All results below come from a machine-learned surrogate that estimates what the named method would give; none is a calculation or measurement. Some random noise has been added.

Here the pair binding energy (energy of the isolated neutral defects minus that of the neutral pair) for Pt at a site normally held by Zn immediately neighbouring one Te atom in place of a host Se atom in zinc-blende ZnSe is given by estimated HSE06 as 0.8 eV.
In this work, the neutral complex binding energy for interstitial B immediately neighbouring one Zr atom in place of a host Ga atom in Ga2O3 at the estimated HSE06 level is -0.2 eV.
With estimated r2SCAN, the segregation energy per dopant atom for the S_i defect at an interface site in the Lu3Si5/Ge(111) stack (remark: an idealized interface) is -3.23 eV.
With estimated HSE06, the pair binding energy (neutral charge states, negative if unbound) for the nearest-neighbour pair of F at an interstitial site and one Hf atom in an interstitial position in rutile SnO2 is 4.3 eV.
The value we adopt for the estimated r2SCAN bulk-to-interface transfer energy (dopant energy at the best interface site minus that in the semiconductor) of a single Mn interstitial at the interface of Sc3Si5 on Si(001) (remark: an idealized interface) is -1.69 eV.
Estimated complex binding energy (sum of the two neutral formation energies minus that of the neutral pair) for a complex of a single Pd interstitial and one Ag atom in place of a host Ge atom at nearest-neighbour separation in SiGe (F-43m) (estimated HSE06): about 1.6 eV.
We consider the Pt_i defect at the plane of contact between Ta5Si3 (relaxed from COD 1528331) and Si(111) (remark: an idealized interface), for which the estimated r2SCAN bulk-to-interface transfer energy (dopant energy at the best interface site minus that in the semiconductor) is -2.0 eV.
The estimated r2SCAN value of the work of separation (relaxed, with the impurity staying on whichever surface gives the lower energy) for an overlayer of Al(111) on B-ended aluminium diboride-type ZrB2(0001) with an amount of N equivalent to 1/3 ML at the buried interface (remark: not checked against measurements) is 1.9 J/m2.
The estimated HSE06 functional places the binding energy (drop in energy from two distant neutral defects to one neutral pair) for the C-on-O substitution with a single Pt interstitial as its nearest neighbour in SiO2 (P3221) at 5.78 eV.
The segregation energy (final minus initial energy as the dopant leaves the semiconductor interior for the best interface site) that estimated r2SCAN assigns to substitutional Be on the Si site at the interface of WGe2 on Si(110) (remark: an idealized interface) is about -0.9 eV.
